# Learned estimates of DFT results for real and hypothetical materials (not calculations)

When Y0.39H0.29N0.24Si0.08 glass (2.294 g/cc) is calculated with ML-r²SCAN+rVV10 (remark: a learned potential made the glass), the ΔE_f is -1.2 eV per atom.

We ran ML-DFT-r2SCAN on Co0.63W0.25B0.12 glass (remark: a learned potential made the glass) and found that its ΔE_f is 0.2 eV per atom.

When silicon zirconium oxynitride glass (Si0.62Zr0.38O0.563N0.958) is calculated with ML-r²SCAN+rVV10 (remark: a learned potential made the glass), the ΔE_f is -2.0 eV per atom.

When Cu0.56Mo0.44 glass is calculated with ML-DFT-r2SCAN (remark: a learned potential made the glass), the ΔE_f is 0.3 eV per atom.

When As0.43Ga0.26Te0.19Se0.12 glass is calculated with ML-r²SCAN+rVV10 (remark: a learned potential made the glass), the ΔE_f is -0.2 eV per atom.

We ran ML-DFT-r2SCAN on W0.8P0.11La0.09 glass (remark: a learned potential made the glass) and found that its ΔE_f is 0.3 eV per atom.

We ran ML-r²SCAN+rVV10 on amorphous Ni43Ti39Zn18 oxide (remark: a learned potential made the glass) and found that its ΔE_f is -2.4 eV per atom.

When amorphous Si37Ni63 is calculated with ML-DFT-r2SCAN (remark: a learned potential made the glass), the ΔE_f is -0.4 eV per atom.

We ran ML-r²SCAN+rVV10 on amorphous Zr67Si23H10 at 3.070 g/cm³ (remark: a learned potential made the glass) and found that its ΔE_f is -0.2 eV per atom.

When W0.65Te0.19Al0.09Nb0.07O2.64 glass is calculated with ML-r²SCAN+rVV10 (remark: a learned potential made the glass), the ΔE_f is -2.2 eV per atom.

We ran ML-DFT-r2SCAN on amorphous Zr71Co29 (remark: a learned potential made the glass) and found that its ΔE_f is 0.0 eV per atom.

We ran ML-r²SCAN+rVV10 on Hf0.57Ba0.32Ti0.11O1.68 glass (remark: a learned potential made the glass) and found that its ΔE_f is -3.6 eV per atom.

When amorphous Si62Ti32Zr6 oxide is calculated with ML-r²SCAN+rVV10 (remark: a learned potential made the glass), the ΔE_f is -3.1 eV per atom.

We ran ML-r²SCAN+rVV10 on amorphous Si56B34Hf10 oxide (remark: a learned potential made the glass) and found that its ΔE_f is -2.9 eV per atom.

We ran ML-r²SCAN+rVV10 on amorphous As57W16Se27 (remark: a learned potential made the glass) and found that its ΔE_f is -0.1 eV per atom.

When Te0.57As0.43 glass is calculated with ML-r²SCAN+rVV10 (remark: a learned potential made the glass), the ΔE_f is 0.1 eV per atom.

We ran ML-DFT-r2SCAN on Si0.62Pt0.38 glass (remark: a learned potential made the glass) and found that its ΔE_f is -0.3 eV per atom.

When Ta0.71Al0.29O2.21 glass is calculated with ML-r²SCAN+rVV10 (remark: a learned potential made the glass), the ΔE_f is -3.1 eV per atom.

When amorphous C35H33Zn17B15 at 2.555 g/cm³ is calculated with ML-r²SCAN+rVV10 (remark: a learned potential made the glass), the ΔE_f is 0.2 eV per atom.

We ran ML-r²SCAN+rVV10 on SiCNH glass (atomic ratio Si:C:N:H = 28:45:21:6, 2.098 g/cc) (remark: a learned potential made the glass) and found that its ΔE_f is 0.0 eV per atom.

When amorphous Al55Hf31La12Ca2 oxide is calculated with ML-r²SCAN+rVV10 (remark: a learned potential made the glass), the ΔE_f is -3.5 eV per atom.

When amorphous Sn48Ga27Zn25 oxide is calculated with ML-r²SCAN+rVV10 (remark: a learned potential made the glass), the ΔE_f is -1.8 eV per atom.

We ran ML-r²SCAN+rVV10 on amorphous Zr76P18Ba6 oxide (remark: a learned potential made the glass) and found that its ΔE_f is -3.4 eV per atom.

We ran ML-DFT-r2SCAN on Fe0.45Co0.32Sr0.23 glass (remark: a learned potential made the glass) and found that its ΔE_f is 0.2 eV per atom.